Estimated by a model fitted to DFT

| Formula | Method | Remark | Work of separation W_sep [J m⁻²] |
|---|---|---|---|
| film of cubic YbHg(110) on TaN(10-10) [P-6m2] | surrogate r²SCAN+rVV10 | - | 2.01 |
| film of monoclinic TaAs2(20-1) on hexagonal LiPd(10-10) | surrogate r²SCAN+rVV10 | - | 2.66 |
| Pm-3m TaIr3(111) on Fdd2 PtF4(010) | surrogate r²SCAN+rVV10 | this method failed a lab check: work of separation | 3.34 |
| film of orthorhombic FeAl6(111) on hexagonal Cr2AlC(0001) | surrogate r²SCAN+rVV10 | - | 4.44 |
| film of tetragonal BaTiO3(110) on orthorhombic Sb2S3(100) | surrogate r²SCAN+rVV10 | - | 0.56 |
| Pnma SrRuO3(010) on Fd-3m ZrW2(100) | surrogate r²SCAN+rVV10 | - | 5.59 |
| R3m BaTiO3(11-20) on Pnma NdRhO3(001) | surrogate r²SCAN+rVV10 | - | 2.5 |
| Fm-3m Ir(100) on Pnma Ni2Ge(100) | surrogate r²SCAN+rVV10 | - | 4.09 |
| film of tetragonal PaAs2(001) on orthorhombic ScGe(111) | surrogate r²SCAN+rVV10 | - | 1.21 |
| film of CsCl-type SmRh(110) on α-AlAsO4(10-12) | surrogate r²SCAN+rVV10 | this method failed a lab check: work of separation | 2.89 |
| film of tetragonal Ba2ZnN2(001) on orthorhombic Sr2Nb2O7(010) | surrogate r²SCAN+rVV10 | - | 0.75 |
| film of tetragonal Pd4Se(001) on cubic LaRu2(100) | surrogate r²SCAN+rVV10 | - | 4.06 |
| film of orthorhombic AlGaN2(010) [wurtzite (10-10)] on β-BaCu4S3(010) | surrogate r²SCAN+rVV10 | - | 0.6 |
| film of orthorhombic BaAg2(011) on hexagonal Pd2Si(11-21) | surrogate r²SCAN+rVV10 | - | 1.83 |
| film of cubic CoSi2(111) on rhombohedral CdCl2(0001) | surrogate r²SCAN+rVV10 | this method failed a lab check: work of separation | 0.34 |
| Fm-3m Ni(111) on Fm-3m BaSe(100) | surrogate r²SCAN+rVV10 | this method failed a lab check: work of separation | 1.05 |
| film of antiperovskite Ti3AlN(100) on cubic CsHgF3(100) | surrogate r²SCAN+rVV10 | this method failed a lab check: work of separation | 3.72 |
| I4/mmm NbGa3(001) on I4/m Nb5Te4(110) | surrogate r²SCAN+rVV10 | - | 1.28 |
| film of rutile IrO2(110) on orthorhombic CuSbS2(001) | surrogate r²SCAN+rVV10 | this method failed a lab check: work of separation | 1.38 |
| R-3m PdCoO2(0001) on Fm-3m Li2Se(111) | surrogate r²SCAN+rVV10 | this method failed a lab check: work of separation | 1.66 |
| P63/mmc V2GaC(0001) on P63/mmc MoS2(0001) | surrogate r²SCAN+rVV10 | this method failed a lab check: work of separation | 2.12 |
| film of cubic Ni3Ge(100) on tetragonal Cu2HgGeS4(001) | surrogate r²SCAN+rVV10 | this method failed a lab check: work of separation | 2.82 |
| film of L12 CuAu3(100) on hexagonal VP(10-10) | surrogate r²SCAN+rVV10 | - | 2.42 |
| film of β-BeO2H2(101) on β-KBiS2(10-14) | surrogate r²SCAN+rVV10 | - | 0.44 |